Estimates from a network trained on simulations for materials that may not exist (not calculations)

1. Ti₆FBi₂N (#225): ML-r²SCAN+rVV10 estimated band gap with SOC 0.0 eV
2. YMgSn₂ (#139): ML-DFT-r2SCAN optical reflectivity R at 450 nm 59 %
3. Li₂SrI₄ (#12): ML-r²SCAN with spin–orbit coupling spin-splitting parameter α of the conduction band 0.000 eV Å
4. rubidium tantalate (#161): ML-DFT-r2SCAN highest infrared-active longitudinal optical mode frequency 814 1/cm
5. SrAl2O4 (Fddd): ML-DFT-r2SCAN E_bind of the hole polaron 339 meV
6. Ti₂Ir₃PtSi₄ (#115): ML-DFT-r2SCAN Debye characteristic temperature 319 K
7. VCr₂Co (#63): ML-DFT-r2SCAN minimum reflectance of the dip 56 %
8. NbMoMn₃P₅ (#62), (100)-oriented surface: ML-r²SCAN+rVV10 azimuthally averaged tensile surface stress 0.9 N/m